Estimates for ideal, clean interfaces

surrogate r²SCAN+rVV10 run on P63/mmc Hf(10-10) on P63/mmc SrIn2P2(0001) (remark: this method failed a lab check: work of separation) finished: work of separation W_sep = 2.68 J m-2
surrogate r²SCAN+rVV10 run on film of rhombohedral B13C2(01-12) on tetragonal Si3Ge(112) [diamond structure (110)] (remark: this method failed a lab check: work of separation) finished: work of separation W_sep = 3.12 J m-2
surrogate r²SCAN+rVV10 run on film of cubic Mo(110) on monoclinic La2Si2O7(011) (remark: this method failed a lab check: work of separation) finished: work of separation W_sep = 0.99 J m-2
surrogate r²SCAN+rVV10 run on film of cubic TbHg(110) on cubic V3Si(110) finished: work of separation W_sep = 3.18 J m-2
surrogate r²SCAN+rVV10 run on film of tetragonal In(001) on rhombohedral Th3N4(0001) (remark: this method failed a lab check: work of separation) finished: work of separation W_sep = 0.84 J m-2
surrogate r²SCAN+rVV10 run on P63/mmc Ti2GaN(0001) on P63/mmc Co(10-11) finished: work of separation W_sep = 5.32 J m-2
surrogate r²SCAN+rVV10 run on film of orthorhombic Ir2Si(001) on orthorhombic HfGeTe4(010) (remark: this method failed a lab check: work of separation) finished: work of separation W_sep = 1.28 J m-2
surrogate r²SCAN+rVV10 run on film of orthorhombic LaYO3(100) on orthorhombic LaLuO3(100) finished: work of separation W_sep = 2.74 J m-2
surrogate r²SCAN+rVV10 run on film of orthorhombic CaBr2(010) on trigonal BaMg2P2(10-11) finished: work of separation W_sep = 0.33 J m-2
surrogate r²SCAN+rVV10 run on film of cubic Cr(100) on hexagonal WC(10-11) finished: work of separation W_sep = 4.51 J m-2
surrogate r²SCAN+rVV10 run on C2/m TaTe2(20-1) on R-3 MgTiO3(01-12) (remark: this method failed a lab check: work of separation) finished: work of separation W_sep = 0.35 J m-2
surrogate r²SCAN+rVV10 run on P63mc AlN(0001)B on Fm-3m SrSe(100) finished: work of separation W_sep = 1.13 J m-2
surrogate r²SCAN+rVV10 run on film of cubic TbTe(100) on trigonal MgI2(0001) (remark: this method failed a lab check: work of separation) finished: work of separation W_sep = 0.31 J m-2
surrogate r²SCAN+rVV10 run on Fm-3m LaMg3(100) on P6/mmm TaB2(0001) finished: work of separation W_sep = 3.13 J m-2
surrogate r²SCAN+rVV10 run on film of cubic Cs2SnCl6(111) on cubic ZnS(111)B finished: work of separation W_sep = 0.45 J m-2
surrogate r²SCAN+rVV10 run on film of rhombohedral Ni3C(10-14) on cubic Ta3Al2C(100) finished: work of separation W_sep = 5.1 J m-2
surrogate r²SCAN+rVV10 run on film of cubic ZrN(100) on cubic Mo3Si(100) finished: work of separation W_sep = 2.74 J m-2
surrogate r²SCAN+rVV10 run on film of cubic TaN(100) on monoclinic Ni3Sn4(001) finished: work of separation W_sep = 2.4 J m-2
surrogate r²SCAN+rVV10 run on film of tetragonal In(001) on orthorhombic V2C(111) finished: work of separation W_sep = 2.48 J m-2
surrogate r²SCAN+rVV10 run on film of hexagonal BaAgP(0001) on monoclinic BiO2(111) finished: work of separation W_sep = 1.71 J m-2
surrogate r²SCAN+rVV10 run on P63/mmc V2GaC(0001) on Pm-3m ScAl3(110) finished: work of separation W_sep = 3.77 J m-2
surrogate r²SCAN+rVV10 run on film of cubic ZnSe2(100) on tetragonal SrTiN2(001) finished: work of separation W_sep = 0.65 J m-2
surrogate r²SCAN+rVV10 run on film of rhombohedral Al4C3(0001) on hexagonal CdSe(0001)A finished: work of separation W_sep = 0.28 J m-2
surrogate r²SCAN+rVV10 run on film of tetragonal BaTiO3(100) on rhombohedral NaLuS2(10-14) finished: work of separation W_sep = 1.69 J m-2